Estimated by a model fitted to DFT

Pm-3n Nb3Ge(110) on Fd-3m Lu2Ti2O7(110) by surrogate r²SCAN+rVV10 (remark: this method failed a lab check: work of separation) => interfacial work of separation 1.79 J/m2
hexagonal Hf(0001) on rhombohedral LiNbO3(11-20) by surrogate r²SCAN+rVV10 (remark: this method failed a lab check: work of separation) => interfacial work of separation 3.07 J/m2
monoclinic TaSe3(001) on cubic BaSnO3(110) by surrogate r²SCAN+rVV10 (remark: this method failed a lab check: work of separation) => interfacial work of separation 0.93 J/m2
tetragonal RuO2(101) on hexagonal ScB2(11-20) by surrogate r²SCAN+rVV10 => interfacial work of separation 4.26 J/m2
TiSi2(001) [Fddd] on trigonal MgI2(0001) by surrogate r²SCAN+rVV10 (remark: this method failed a lab check: work of separation) => interfacial work of separation 0.34 J/m2
cubic Li(100) on cubic Ca3PN(100) by surrogate r²SCAN+rVV10 (remark: this method failed a lab check: work of separation) => interfacial work of separation 1 J/m2
cubic Cu(100) on cubic CsCl(110) by surrogate r²SCAN+rVV10 (remark: this method failed a lab check: work of separation) => interfacial work of separation 0.44 J/m2
cubic ThN(100) on orthorhombic NaMgF3(001) by surrogate r²SCAN+rVV10 (remark: this method failed a lab check: work of separation) => interfacial work of separation 0.84 J/m2